Machine-learning estimates, not calculations

Q: What does ML-predicted r2SCAN+rVV10 give for a TaN(112̄0) (P6̄m2)/antifluorite Na₂Te(111) junction (remark: this method failed a lab check: work of separation)?
A: The W_sep is 1.01 J m⁻².

Task: estimate the ML-predicted r2SCAN+rVV10 result for a tetragonal AgInSe₂(110)/hexagonal WSe₂(0001) junction.
Answer: W_sep 0.23 J m⁻²

Task: estimate the ML-predicted r2SCAN+rVV10 result for the Ca-terminated orthorhombic perovskite-structured CaSnO₃(010)–Fe(110) interface (remark: this method failed a lab check: a work of adhesion's change between two substrates).
Answer: W_sep 1.18 J m⁻²

Q: What does ML-predicted r2SCAN+rVV10 give for a hexagonal TaSi₂(101̄0)/γ-Ni(111) junction?
A: The W_sep is 4.22 J m⁻².

Q: What does ML-predicted r2SCAN+rVV10 give for a cubic Fe(111)/body-centered cubic Nb(111) junction?
A: The W_sep is 4.78 J m⁻².

Task: estimate the ML-predicted r2SCAN+rVV10 result for Pnma TiB(001) on P6/mmm AlB2(10-12).
Answer: W_sep 5.41 J m⁻²

Q: What does ML-predicted r2SCAN+rVV10 give for a trigonal Ag₂F(011̄1)/orthorhombic Ag₃Sn(100) junction?
A: The W_sep is 1.31 J m⁻².

Task: estimate the ML-predicted r2SCAN+rVV10 result for Cmc21 MoP2(111) on P21/m TiS3(001) (remark: this method failed a lab check: work of separation).
Answer: W_sep 0.45 J m⁻²

Q: What does ML-predicted r2SCAN+rVV10 give for Pm-3m SrTl(110) on Cmmm Nb5B6(010)?
A: The W_sep is 2.44 J m⁻².

Task: estimate the ML-predicted r2SCAN+rVV10 result for Im-3m Na(111) on Fm-3m Pd(110).
Answer: W_sep 2.15 J m⁻²

Q: What does ML-predicted r2SCAN+rVV10 give for I4/mmm TiGa3(112) on Fm-3m NdS(100)?
A: The W_sep is 1.39 J m⁻².

Task: estimate the ML-predicted r2SCAN+rVV10 result for a tetragonal ZnF₂(101)/rhombohedral RbTbSe₂(101̄4) junction.
Answer: W_sep 0.74 J m⁻²

Task: estimate the ML-predicted r2SCAN+rVV10 result for a rhombohedral CaCN₂(011̄2)/rhombohedral La₄Ti₃O₁₂(011̄2) junction.
Answer: W_sep 0.84 J m⁻²

Task: estimate the ML-predicted r2SCAN+rVV10 result for an orthorhombic SrSn(010)/tetragonal Ni₂B(211) junction.
Answer: W_sep 1.82 J m⁻²

Q: What does ML-predicted r2SCAN+rVV10 give for an α-CaF₂(110)/cubic PbS(100) junction?
A: The W_sep is 0.44 J m⁻².

Q: What does ML-predicted r2SCAN+rVV10 give for a hexagonal YSi₂(101̄0)/rhombohedral RbPrSe₂(101̄4) junction (remark: this method failed a lab check: work of separation)?
A: The W_sep is 0.59 J m⁻².

Q: What does ML-predicted r2SCAN+rVV10 give for a 3C-Ag(100)/α-Tl(0001) junction?
A: The W_sep is 1.51 J m⁻².

Q: What does ML-predicted r2SCAN+rVV10 give for I-42d CuAlTe2(001) on Imma Zn2SnO4(001) [spinel (100)]?
A: The W_sep is 0.89 J m⁻².

Q: What does ML-predicted r2SCAN+rVV10 give for P4/mbm Hf3Ge2(110) on Fm-3m ScSe(100)?
A: The W_sep is 1.74 J m⁻².

Task: estimate the ML-predicted r2SCAN+rVV10 result for a cubic Mo₃Ga(110)/ζ-Fe2N-type V₂C(110) junction.
Answer: W_sep 6.44 J m⁻²

Task: estimate the ML-predicted r2SCAN+rVV10 result for a body-centered cubic Nb(110)/orthorhombic ZnAs(010) junction (remark: this method failed a lab check: work of separation).
Answer: W_sep 2.53 J m⁻²

Task: estimate the ML-predicted r2SCAN+rVV10 result for an orthorhombic MoGe₂(001)/cubic Laves phase PrMg₂(111) junction.
Answer: W_sep 2.74 J m⁻²

Q: What does ML-predicted r2SCAN+rVV10 give for a tetragonal Ir₃Si(110)/WC-type ZrTe(101̄1) junction?
A: The W_sep is 4.15 J m⁻².

Task: estimate the ML-predicted r2SCAN+rVV10 result for a cubic BaNbO₃(110)/cubic LaNi₂(110) junction.
Answer: W_sep 1.8 J m⁻²